amorphous Sb42Ge52Se6
functional: ML-HSE06
remark: a learned potential made the glass
predicted gap without tail states: 1.30 eV

amorphous silicon aluminum oxynitride (Si$_{0.78}$Al$_{0.22}$O$_{1.698}$N$_{0.128}$)
functional: ML-r2SCAN
remark: a learned potential made the glass
predicted gap with tail states: 4.36 eV

amorphous Ga86Sr12Ta2 oxide
functional: ML-HSE06
remark: a learned potential made the glass
predicted gap with tail states: 4.21 eV

amorphous Si68Ir23Al9 oxynitride with 38% N
functional: ML-HSE06
remark: a learned potential made the glass
predicted gap with tail states: 3.51 eV

a-Ta$_{0.6}$Si$_{0.22}$Sc$_{0.18}$O$_{2.21}$
functional: ML-HSE06
remark: a learned potential made the glass
predicted gap with tail states: 4.85 eV

a-S$_{0.49}$Si$_{0.26}$Te$_{0.25}$
functional: ML-HSE06
remark: a learned potential made the glass
predicted gap without tail states: 2.44 eV

amorphous silicon strontium titanium oxynitride (Si$_{0.76}$Sr$_{0.19}$Ti$_{0.05}$O$_{1.576}$N$_{0.156}$)
functional: ML-r2SCAN
remark: a learned potential made the glass
predicted gap with tail states: 2.89 eV

amorphous lanthanum silicon oxynitride (La$_{0.5}$Si$_{0.5}$O$_{0.875}$N$_{0.583}$)
functional: ML-r2SCAN
remark: a learned potential made the glass
predicted gap with tail states: 3.03 eV

amorphous Al61As17Mg16Ti6 oxide
functional: ML-HSE06
remark: a learned potential made the glass
predicted gap with tail states: 4.72 eV

amorphous Si65Ti35 oxide
functional: ML-HSE06
remark: a learned potential made the glass
predicted gap with tail states: 4.72 eV

a-Si$_{0.7}$Ta$_{0.21}$Y$_{0.09}$O$_{2.06}$
functional: ML-r2SCAN
remark: a learned potential made the glass
predicted gap with tail states: 4.09 eV

amorphous As32Ga13Se38Te17
functional: ML-HSE06
remark: a learned potential made the glass
predicted gap without tail states: 1.77 eV